# Predictions of a model fitted to DFT for materials that may not exist (not calculations)

[ML-r2SCAN+rVV10] melt-quenched amorphous Se-Sb-Ga (17 at.% Sb and 11 at.% Ga, balance Se) (remark: a learned potential made the glass): per-atom formation energy = -0.20 eV per atom
[ML-r2SCAN+rVV10] melt-quenched amorphous hydrogen (ρ = 3.289 g/cm³) (remark: a learned potential made the glass): per-atom formation energy = -0.10 eV per atom